Compound & Space group & System & Theory & Remark & Result \\
\hline
Nb4GaC2 & P63/mmc & - & ML-DFT (r2SCAN) & - & estimated energy band gap 0.00 eV \\
Co$_2$NiPt & Pmma & - & ML-DFT (r2SCAN) & - & estimated energy band gap 0.00 eV \\
CaZn$_4$Ga$_2$Si & R-3m & - & ML-DFT (r2SCAN) & - & ΔE$_f$ -0.15 eV per atom \\
melt-quenched amorphous Si$_{0.65}$Ta$_{0.33}$Sr$_{0.02}$O$_x$ & - & - & ML-r2SCAN+rVV10 & a learned potential made the glass & density (d) 4.07 g/cm3 \\
CeAu2Zn & Fm-3m & - & ML-DFT (r2SCAN) & - & ħω_p 4.77 eV \\
crystalline AgIr/a-Al$_2$O$_3$, interfacial oxygen 4.5 nm⁻² & - & - & ML-DFT (r2SCAN) & a learned potential made the glass; this method failed a lab check & Φ$_m$,eff 5.89 eV \\
CdHfO3 & R-3 & Nb on Hf's site & ML-hybrid DFT (HSE06) & further charges may be stable & donor level (+1/0) above E$_v$ 4.00 eV \\
Sc$_6$Nb$_6$Ga$_{17}$ & Fm-3m & - & ML-DFT (r2SCAN) & - & bulk modulus K 119 GPa \\